# Values estimated by a neural network for possibly hypothetical materials

ML-r2SCAN, averaged at 300 K, over all directions run on Li2CdSnS4 (No. 31) finished: mean hole effective mass mh* = 1.45 m_e
ML-r2SCAN run on Fr2AgVSe4 (No. 70) finished: r2SCAN-calculated ε_inf = 4.80
ML-r2SCAN run on CaGeWO6 (P-31c) finished: estimated band gap = 3.09 eV
ML-r2SCAN+rVV10 run on amorphous Ge35Si11Te30Se24 (remark: a learned potential made the glass) finished: formation energy relative to the pure elements = -0.06 eV per atom
ML-r2SCAN+rVV10 with HSE06 band edges run on hexagonal WC (11-20) on top of rhombohedral CdCN2 (01-12) (remark: this method failed a lab check) finished: n-type barrier height = 1.64 eV
ML-r2SCAN run on C8H8N4O2S (No. 5) finished: static relative permittivity = 4.19
ML-HSE06 run on Os2Si3 (No. 60), Sb substituting for Si (Sb(Si)) (remark: further charges may be stable) finished: trap level Et − Ev (+/0) = 1.42 eV
ML-r2SCAN+U run on CuAuBr5 (No. 2) finished: shear modulus = 5.5 GPa
ML-r2SCAN run on PdH/Si (111) Schottky junction, with Bi segregation finished: interface energy = -0.49 J m⁻²
ML-r2SCAN run on Zr3SnN (Pm-3m) finished: estimated band gap = 0.00 eV
ML-r2SCAN with hybrid band edges run on a-Ta0.7Lu0.3O2.2 gate dielectric on 4H-SiC (remark: a learned potential made the glass; this method failed a lab check) finished: ΔEc (Ta0.7Lu0.3O2.2 relative to 4H-SiC) = 0.36 eV
ML-r2SCAN with HSE06's shift run on amorphous Si17Te63Sb20 (remark: a learned potential made the glass; this method failed a lab check) finished: estimated Tauc optical gap = 0.89 eV